Estimates, from a fitted model

For each compound: ML-estimated characteristic Debye temperature [K]; ML-estimated highest optical mode frequency [cm⁻¹]; ML-estimated bulk modulus [GPa]; ML-estimated heat conductivity [W/(m K)]
EuAl₂S₄, 300, 486, 43.2, 1.95
LuPIr, 250, 358, 177, 7.8
Mn₂Mo, 440, 325, 193, 10.3
Ce₅Si₂Ni, 190, 279, 42.7, 1.17
Rb2Pd3S4, 170, 390, 24.3, 1.89
Mg₀.₄Pt₀.₆PdSb, 200, 250, 119, 14.9
V₃NiB, 550, 620, 222, 21.4
Nb₀.₂Ta₀.₈, 250, 193, 191, 49.4
I4/mcm SiW₅N₂, 380, 631, 361, 14.2
Mg₀.₄₂Zn₀.₅₈WO₄, 400, 915, 158, 2.92
ZnP, 380, 377, 80, 3.11
ZnInAg₃Se₄, 180, 239, 46.1, 0.54
I4/mmm In₀.₃₉Pb₀.₆₁, 100, 101, 37.7, 19.1
Tb₃Rh₄Br₁₃, 140, 259, 20.8, 1.05
Lu₂Pd₃B, 250, 494, 142, 24.4
ZrCo4Ag2O9, 380, 692, 177, 3.52
K0.285Cu0.665Ni1.86Se2, 220, 274, 62, 6.5
DyPPt, 270, 290, 135, 13.2
HfPV, 440, 423, 176, 17.6
KEuP, 220, 208, 28.6, 1.85
Re0.97Mo0.03, 400, 150, 370, 40.2
Ce₂Re₃Ga₅, 240, 275, 126, 4.81
Na2ZnI4, 110, 196, 11.5, 0.63
Nd₃Ge₃Ru₂, 270, 240, 91, 6.1